Estimates, from a fitted model

Columns: ML-estimated heat of formation [eV/at.]; ML-estimated bulk modulus [GPa]; ML-estimated volume per atom [Å³]; ML-estimated melting temperature [kelvins]; ML-estimated highest optical mode frequency [cm-1]
NbAg2Te2: -0.30, 54, 23.4, 1229, 234
Zn2Ta: -0.15, 165, 14.81, 1604, 295
Co2Mg3: -0.04, 72, 16.69, 1014, 334
Al3V5: -0.24, 144, 14.37, 1734, 403
Cl2NiO6: -0.31, 28.1, 13.40, 584, 1211
Ta7O3: -1.3, 272, 13.99, 2556, 476
Fe2Hf2O7: -2.8, 193, 11.11, 2036, 730
cubic Hg3Pr (#221): -0.48, 61, 24.1, 1072, 123
SrAs2O6: -2.1, 114, 12.37, 1532, 753
Lu2Sr2O5: -3.5, 116, 15.24, 2374, 654
WMoO5: -2.1, 120, 13.95, 1532, 942
orthorhombic LiTe (#59): -0.8, 22.9, 25.0, 880, 296
BaH2SO5: -2.0, 41.5, 12.35, 879, 2652
SnCd: -0.01, 45.8, 24.7, 458, 108
CuGa2Nd6SeO16: -2.9, 135, 13.31, 1814, 787
Os3Br14Cl2: -0.34, 9.7, 30.7, 438, 349
orthorhombic TaKSrO4 (#33): -3.0, 77, 15.73, 1795, 821
KTeO2F: -1.8, 24.7, 18.13, 811, 736
Si9Ni2: -0.14, 127, 15.06, 1059, 432
cubic CdNaN (#216): 0.00, 76, 15.06, 1102, 347
SmNaF4: -4.0, 70, 13.31, 1192, 405
LiAlBr4 (lithium aluminum bromide): -1.5, 10.9, 30.0, 498, 458
Cu2Pd: -0.11, 156, 12.80, 1323, 235
MnCr2P3Ir3S13: -0.58, 47.7, 20.0, 1159, 591
CuF5: -0.9, 15.9, 12.80, 322, 709
cubic CrTaBa2O6 (#225): -3.1, 158, 13.28, 2643, 792
Gd0.99Bi0.01CuS2.968: -1.3, 69, 19.59, 1293, 384
SrBaTiDy2O7: -3.6, 135, 14.28, 2312, 744
Pr3CsBr10: -2.3, 22.0, 32.4, 950, 187
Ti2Hf: -0.03, 103, 19.28, 1864, 203
Mn5.4N5.4Cl0.6: -0.44, 142, 10.75, 1580, 683
NdKCs2Br6: -2.2, 13.9, 40.6, 1049, 185